Estimates for ideal, clean interfaces

Fm$\bar{3}$m AgCl(110) covered by P4/mbm V$_3$B$_2$(100) by estimated r²SCAN+rVV10 (remark: this method failed a lab check: work of separation) => work of separation 2.7 J/m²
I-4 Ni3P(100) on Pmn21 Te2SO7(010) by estimated r²SCAN+rVV10 (remark: this method failed a lab check: work of separation) => work of separation 0.6 J/m²
I4$_1$/amd TiO$_2$(101) covered by Pm$\bar{3}$m TbMg(110) by estimated r²SCAN+rVV10 (remark: this method failed a lab check: work of separation) => work of separation 2.4 J/m²
R$\bar{3}$m B$_6$As(10$\bar{1}$1) covered by Pm$\bar{3}$m RuAl(100) by estimated r²SCAN+rVV10 (remark: this method failed a lab check: work of separation) => work of separation 4.3 J/m²
P2$_1$/m Ta$_2$Se$_3$(10$\bar{1}$) covered by Fm$\bar{3}$m ZrC(100) by estimated r²SCAN+rVV10 => work of separation 1 J/m²
I$\bar{4}$2d MgGeAs$_2$(001) covered by Im$\bar{3}$m Nb(110) by estimated r²SCAN+rVV10 (remark: this method failed a lab check: work of separation) => work of separation 2.8 J/m²
I4/mmm TiGa3(112) on Cmcm CaTi2O4(001) by estimated r²SCAN+rVV10 => work of separation 1.8 J/m²
Pmc2$_1$ AlInN$_2$(100) [wurtzite (11-20)] covered by Pm$\bar{3}$m PbTiO$_3$(100) by estimated r²SCAN+rVV10 => work of separation 2.8 J/m²